Within ML-r2SCAN meta-GGA, the (100) surface plane of monoclinic As$_{2}$S$_{3}$ (C2/m, no. 12) is found to have an ionisation energy of 5.69 eV. The (110) surface plane of cubic ScN (F$\bar{4}$3m, no. 216) was studied in ML-r2SCAN+rVV10, where its ionisation energy equals 3.88 eV. The (1$\bar{1}$0) surface plane of triclinic AgHg$_{17}$As$_{7}$Cl$_{15}$ (P1, no. 1) was studied in ML-r2SCAN+rVV10, where its ionisation energy equals 6.04 eV. The (0001) surface plane of rhombohedral CaHfSn$_{3}$O$_{9}$ (R$\bar{3}$, no. 148) was studied in ML-r2SCAN meta-GGA, where its ionisation energy equals 5.25 eV. The (110) surface plane of orthorhombic MnRh$_{2}$O$_{4}$ (Imma, no. 74) was studied in ML-r2SCAN+U, where its ionisation energy equals 4.69 eV. Within ML-r2SCAN meta-GGA, the (11$\bar{2}$0) surface plane of rhombohedral ordered GaTe$_{0.375}$S$_{0.625}$ (R3m, no. 160) is found to have an ionisation energy of 5.48 eV. The (210) surface plane of orthorhombic Ba$_{2}$HfReN$_{5}$ (Pbcn, no. 60) was studied in ML-r2SCAN meta-GGA, where its ionisation energy equals 3.89 eV. Within ML-r2SCAN meta-GGA, the (101) surface plane of monoclinic ordered AgGeBiSe$_{2.5}$Te$_{0.5}$ (P2$_{1}$, no. 4) is found to have an ionisation energy of 5.25 eV. Within ML-r2SCAN+rVV10, the (100) surface plane of tetragonal Ba$_{4}$Sc$_{2}$S$_{2}$Se$_{5}$ (P4/mbm, no. 127) is found to have an ionisation energy of 4.72 eV. Within ML-r2SCAN+U, the (010) surface plane of orthorhombic TlCd$_{2}$FeO$_{5}$ (Cmc2$_{1}$, no. 36) is found to have an ionisation energy of 6.12 eV. The (010) surface of La2Ag2Hf3O10 (Cmce) was studied in ML-r2SCAN meta-GGA, where its ionisation energy equals 5.64 eV. The (001) surface plane of orthorhombic LiGaO$_{2}$ (Pbcm, no. 57) was studied in ML-r2SCAN meta-GGA, where its ionisation energy equals 6.35 eV. Within ML-r2SCAN meta-GGA, the (101) surface of ZnAlCOF6 (Pnma) is found to have an ionisation energy of 8.22 eV. The (0001) surface plane of trigonal Li$_{3}$BiS$_{3}$ (P$\bar{3}$1m, no. 162) was studied in ML-r2SCAN meta-GGA, where its ionisation energy equals 4.78 eV. Within ML-r2SCAN meta-GGA, the (201) surface plane of monoclinic Pb$_{2}$In$_{2}$Se$_{5}$ (C2/m, no. 12) is found to have an ionisation energy of 5.35 eV. Within ML-r2SCAN meta-GGA, the (100) surface plane of orthorhombic K$_{3}$Cd$_{2}$Br$_{7}$ (Cmc2$_{1}$, no. 36) is found to have an ionisation energy of 6.44 eV. Within ML-r2SCAN+rVV10, the (100) surface plane of cubic Na$_{2}$Se (Fm$\bar{3}$m, no. 225) is found to have an ionisation energy of 4.26 eV. Within ML-r2SCAN+rVV10, the (103) surface plane of tetragonal BaCu$_{2}$Te$_{2}$ (I4$_{1}$/amd, no. 141) is found to have an ionisation energy of 4.48 eV. Within ML-r2SCAN meta-GGA, the (001) surface plane of monoclinic Lu$_{3}$Si$_{2}$O$_{6}$F$_{5}$ (C2/m, no. 12) is found to have an ionisation energy of 7.33 eV. Within ML-r2SCAN meta-GGA, the (101) surface plane of tetragonal Sr$_{2}$CaIn$_{2}$O$_{6}$ (I4/mmm, no. 139) is found to have an ionisation energy of 4.75 eV. The (11-20) surface of Zn4CdTe5 (P3m1) was studied in ML-r2SCAN meta-GGA, where its ionisation energy equals 5.46 eV. Within ML-r2SCAN+rVV10, the (130) surface of Ga2SnTe4 (Cccm) is found to have an ionisation energy of 5.25 eV. Within ML-r2SCAN meta-GGA, the (210) surface plane of monoclinic RbBa$_{2}$I$_{5}$ (P2$_{1}$/c, no. 14) is found to have an ionisation energy of 6.09 eV. Within ML-r2SCAN+U+rVV10, the (01$\bar{1}$1) surface plane of trigonal Hg$_{3}$GeS$_{2}$F$_{6}$ (P$\bar{3}$m1, no. 164) is found to have an ionisation energy of 7.60 eV. The (111) surface of Sr2Al2O5 (Pbca) was studied in ML-r2SCAN meta-GGA, where its ionisation energy equals 4.53 eV. Within ML-r2SCAN meta-GGA, the (10$\bar{2}$) surface plane of monoclinic C$_{14}$H$_{13}$NOS (P2$_{1}$, no. 4) is found to have an ionisation energy of 5.15 eV. The (01$\bar{1}$) surface plane of triclinic Ba$_{12}$V$_{7}$Hg$_{4}$AsO$_{36}$ (P$\bar{1}$, no. 2) was studied in ML-r2SCAN meta-GGA, where its ionisation energy equals 5.42 eV. Within ML-r2SCAN+rVV10, the (100) surface plane of monoclinic Ag$_{2}$CdGeTe$_{2}$S$_{2}$ (C2, no. 5) is found to have an ionisation energy of 5.11 eV. The (001) surface plane of monoclinic CaAc$_{2}$O$_{4}$ (C2/m, no. 12) was studied in ML-r2SCAN+rVV10, where its ionisation energy equals 5.10 eV. The (111) surface plane of monoclinic Hf$_{7}$TeO$_{16}$ (Pc, no. 7) was studied in ML-r2SCAN+U, where its ionisation energy equals 6.38 eV. Within ML-r2SCAN meta-GGA, the (010) surface of Sr4RuAsO8 (Cmmm) is found to have an ionisation energy of 2.54 eV. Within ML-r2SCAN meta-GGA, the (100) surface plane of monoclinic Na$_{2}$Ge$_{2}$Se$_{5}$ (C2/c, no. 15) is found to have an ionisation energy of 5.70 eV.